Calculated results with some random noise added

Q: What does approximate HSE06 hybrid DFT give for a C dopant on an O site adjacent to a Mg dopant on a Hf site in ferroelectric orthorhombic HfO2?
A: The (+2/+1) CTL above the VBM is 4.2 eV.

Q: What does approximate HSE06 hybrid DFT give for Sc on Si's site next to a vacancy of Si in 4H-SiC (space group P63mc) (remark: Sc_Si–v_Si(0) can rearrange into a lower defect; the host may rearrange around Sc_Si–v_Si(0); Sc_Si–v_Si(-1) can rearrange into a lower defect; Sc_Si–v_Si can rearrange into a lower defect)?
A: The (0/−1) CTL above the VBM is 1.08 eV.

Task: estimate the approximate HSE06 hybrid DFT result for a Ga dopant on a Ge site adjacent to a N dopant on an O site in tetragonal GeO2 (remark: Ga_Ge–N_O(+4) may not be converged; Ga_Ge–N_O(+3) has rearranged away from the named sites).
Answer: (+4/+3) CTL above the VBM 1.18 eV

Task: estimate the approximate HSE06 hybrid DFT result for a C dopant on a N site adjacent to an In dopant on a Ga site in hexagonal GaN.
Answer: (0/−1) CTL above the VBM 0.78 eV